Machine-learning estimates, not calculations

| Formula | Space group | System | Theory | Remark | Result |
|---|---|---|---|---|---|
| α-alumina | R-3c, no. 167 | iron-carbon pair (FeAl–CAl) | surrogate HSE | - | binding energy Eb (> 0 is attractive) for C_Al^+1 + Fe_Al^-1 -> (C_Al-Fe_Al)^0 1.3 eV |
| HfZrO4 | Pc | N on O's site next to P on Zr's site, an ordered alloy | ML-predicted HSE | - | binding energy Eb (> 0 is attractive) for N_O^+5 + P_Zr^+1 -> (N_O-P_Zr)^+6 1.53 eV |
| silicon | - | bromine-gold pair (BrSi–AuSi) | ML-estimated HSE | shallow levels aren't counted | trap level Et − Ev (+1/0) 0.64 eV |
| indium phosphide | - | zirconium-arsenic pair (ZrIn–AsIn) | ML-predicted HSE | - | binding energy Eb (> 0 is attractive) for EF at the CBM 0.24 eV |
| cubic diamond (carbon) | - | fluorine-nitrogen pair (F_i–N_C) | surrogate HSE | shallow levels aren't counted | trap depth Ec − Et (0/-1) 0.68 eV |
| α-quartz germanium dioxide | - | tellurium-sodium pair (TeO–NaGe) | ML-HSE | - | binding energy Eb (> 0 is attractive) for neutral defects 4.94 eV |
| m-zirconia | - | indium-germanium pair (InZr–GeZr) | ML-HSE | shallow levels aren't counted | trap level Et − Ev (-1/-3) 3.89 eV |
| α-quartz silica | - | chromium-iron pair (Cr_i–Fe_Si) | ML-estimated HSE | - | binding energy Eb (> 0 is attractive) for Fe_Si^-1 + Cr_i^0 -> (Fe_Si-Cr_i)^-1 0.68 eV |
| hexagonal lanthanum oxide | P-3m1, no. 164 | nitrogen-indium pair (NO–InLa) | ML-estimated HSE | - | binding energy Eb (> 0 is attractive) for neutral defects 0.28 eV |
| orthorhombic disilicon dinitride oxide | Cmc21, no. 36 | vacancy-silicon pair (VSi–SiO) | ML-HSE | - | binding energy Eb (> 0 is attractive) for Si_O^0 + V_Si^0 -> (Si_O-V_Si)^0 7.16 eV |
| monoclinic hafnium oxide | - | potassium-tungsten pair (K_i–W_Hf) | ML-HSE | shallow levels aren't counted | trap level Et − Ev (0/-2) 5.18 eV |
| aluminum nitride | - | As_i migration, 3+ charge state | surrogate r²SCAN | - | migration barrier 1.58 eV |
| 3C-silicon carbide | - | manganese-phosphorus pair (Mn_i–P_Si) | ML-estimated HSE | - | binding energy Eb (> 0 is attractive) for neutral defects 0.35 eV |
| zinc-blende SiGe | - | oxygen-germanium pair (O_i–Ge_i), atomically ordered alloy | surrogate HSE | shallow levels aren't counted | trap level Et − Ev (+2/0) 0.51 eV |
| zinc-blende ZnS | F-43m, no. 216 | gallium-carbon pair (GaZn–CS) | estimated HSE | - | binding energy Eb (> 0 is attractive) for C_S^-2 + Ga_Zn^+1 -> (C_S-Ga_Zn)^-1 1.61 eV |
| beta-gallium oxide | - | vacancy-iodine pair (VO–IO) | ML-HSE | - | binding energy Eb (> 0 is attractive) for I_O^+1 + V_O^0 -> (I_O-V_O)^+1 0.57 eV |